ML estimates for possibly hypothetical materials

| Crystal | Space group | Case | Method | Remark | Result |
|---|---|---|---|---|---|
| CaZrO3/KNbO3 on LSAT(001) | - | - | an ML model of a dielectric-dependent hybrid + spin-orbit coupling | this method failed a lab check | conduction-band edge of KNbO₃ above that of CaZrO₃ -2.99 eV |
| amorphous TeO₂-Bi₂O₃ (molar ratio 81.7:18.3) | - | - | ML-r2SCAN+rVV10 | a learned potential made the glass | density ρ 6.52 g cm⁻³ |
| Pm-3n Mo3Ga(110) on P63/mmc CuScO2(10-10) | - | - | ML-r2SCAN+rVV10 with HSE06 band edges | this method failed a lab check | electron injection barrier 1.62 eV |
| Cd3TeS2 | Fdd2 | F on S's site, in the growth that favours it most | ML-r2SCAN+rVV10 with HSE06 band edges | further charges may be stable | defect formation energy with E_F halfway between the VBM and CBM 0.65 eV |
| triclinic Pt₂PdCuO₇ | P-1, no. 2 | - | ML-r2SCAN+U | - | shear modulus G 72 GPa |
| PbHf0.5Ge0.5O3/Ba0.5Pb0.5Zr0.75Hf0.25O3 on SrTiO3(001) | - | - | an ML model of a dielectric-dependent hybrid + spin-orbit coupling | this method failed a lab check | conduction-band edge of Ba₀.₅Pb₀.₅Zr₀.₇₅Hf₀.₂₅O₃ above that of PbHf₀.₅Ge₀.₅O₃ 0.57 eV |
| Zr | P63/mmc | dilute Ga solute | ML-r2SCAN | - | heat of solution ΔH_sol from the pure element -0.88 eV |
| orthorhombic Y₆Zr₂Ge₃Bi₁₂Ru₉ | Immm, no. 71 | - | ML-r2SCAN | - | shear modulus G 48.0 GPa |
| orthorhombic magnesium germanium nitride | Pna2₁, no. 33 | C_{N} center | ML-r2SCAN with HSE06 band edges | further charges may be stable | charge-state transition level (0/+) referenced to the VBM 0.58 eV |
| amorphous Sr₀.₄Ga₀.₃₃La₀.₂₇O₀.₉₅N₀.₂₄ | - | - | an ML model of a learned potential | - | density ρ 4.84 g cm⁻³ |
| NiGe4 | P-3m1 | - | ML-r2SCAN | - | B_0 89 GPa |
| K2TiO3 | Cmcm | - | ML-DD-r2SCANH with spin-orbit coupling | - | predicted band gap 6.88 eV |
| Ca3Ge2O7 | Cmc21 | at 300 K | ML-r2SCAN | - | κ_lat without phonon-isotope scattering 5.1 W/m·K |
| orthorhombic Zr₆AlAs₄ | Cmcm, no. 63 | - | ML-r2SCAN | - | intrinsic resistivity at 300 K 90 uOhm cm |
| trigonal CoY₂₁La₃Te₂₉ (0001) | P3, no. 143 | - | ML-r2SCAN+rVV10 | - | electron work function 4.05 eV |
| Sc2O3 | Ia-3 | Sc migration by the vacancy mechanism, charge: 3, path: the easiest | ML-HSE06 on a learned potential's paths | - | barrier height for migration 2.27 eV |
| NdPt2 | Fd-3m | - | ML-r2SCAN | - | shear modulus G 71 GPa |
| monoclinic Ga₄Y₂Sr₆O₁₅ | C2, no. 5 | Co_{Ga} center, at the chemical potential limit most favorable to the defect | ML-r2SCAN with HSE06 band edges | further charges may be stable | defect formation energy with E_F halfway between the VBM and CBM 0.36 eV |
| orthorhombic Ti₂HfC₃ (021) | Cmcm, no. 63 | - | ML-r2SCAN | - | electron work function 4.38 eV |
| monoclinic LaYO₄ (100) | P2₁/m, no. 11 | - | ML-r2SCAN | - | ionization energy 5.49 eV |
| Cc Cu2SiS3(010) on P63/mmc CuScO2(11-22) | - | - | ML-r2SCAN+rVV10 with HSE06 band edges | - | valence-band edge of Cu₂SiS₃ above that of CuScO₂ 0.82 eV |
| orthorhombic NbTaHfON₄ | Cmc2₁, no. 36 | F_{O} center | an ML model of the study of a defect (r2SCAN, against HSE06's band edges) | further charges may be stable | ΔE_f of the defect at midgap under optimal growth conditions for its formation -0.33 eV |
| amorphous SiO₂/HfO₂ interface modified by an oxide layer of 75 at.% Po and 25 at.% Pr on a cation basis | - | - | ML-r2SCAN | a learned potential made the glass; this method failed a lab check; the HfO2 is largely crystalline | shift in threshold voltage -0.804 V |
| Mn3Ag4 | C2/m | - | ML-PBEsol | - | intrinsic resistivity at 300 K 18.0 uOhm cm |